Surrogate-model predictions

- Hf3Ge2(100) (P4/mbm)/ThN(100) (Fm-3m) junction: surrogate r2SCAN+rVV10 ideal work of separation 2.91 J/m²
- SrSn2As2(0001) (R-3m)/Se(10-10) (P3121) junction: surrogate r2SCAN+rVV10 (remark: this method failed a lab check: work of separation) ideal work of separation 0.33 J/m²